Surrogate-model predictions

wurtzite ZnO, interstitial Co with charge +3; estimated HSE06; diffusion barrier 1.33 eV
ZnTe, +3 state of B in interstitial configuration, zinc-blende; surrogate r2SCAN; migration energy 0.87 eV
C (Fd-3m), -1 state of Cu_C bound to a nearest-neighbour C vacancy, diamond-cubic; surrogate r2SCAN; long-range migration barrier 8.27 eV
WSe2 (P63/mmc), Pt(i) [0], bulk 2H; ML-HSE06; migration barrier 1.2 eV
Ge (Fd-3m), Lu interstitial [+3], diamond-cubic; estimated r2SCAN; migration barrier 1.26 eV
IGZO (InGaZnO4) (P2/m, No. 10), vanadium interstitial migration, ordered crystalline, doubly positive; ML-estimated r2SCAN; migration barrier 1.09 eV
Si3N4 (P63/m), He migration by the interstitial mechanism, β-phase, charge +2; ML-predicted HSE06; diffusion barrier 0.38 eV
SnO, Ba_i^+2, tetragonal; ML-HSE06; energy barrier for diffusion (excluding formation) 0.8 eV
Al, Br_Al–V_Al pair, fcc; surrogate r2SCAN; migration energy 0.93 eV
LiTaO3 (R3c), +3 state of W_i, rhombohedral; ML-estimated r2SCAN; kinetic barrier to long-range diffusion 2.75 eV
rhombohedral YOF, Ti_int with charge +2; estimated HSE06; energy barrier for diffusion (excluding formation) 1.81 eV
ZnSe, Be_i(+2), zinc-blende; ML-estimated r2SCAN; rate-limiting migration barrier 0.64 eV
ZnS (F-43m), Ga(i)^+3, zinc-blende; surrogate r2SCAN; migration barrier 1.4 eV
SnO2, mobile interstitial Zr in the +2 charge state, rutile; ML-predicted HSE06; kinetic barrier to long-range diffusion 1.63 eV
3C-SiC, Nb(i)(+5); surrogate r2SCAN; energy barrier for diffusion (excluding formation) 3.44 eV
InGaAs2 (P-4m2), Ti on interstitial sites, q = 0, ordered zinc-blende; surrogate HSE06; migration barrier 0.84 eV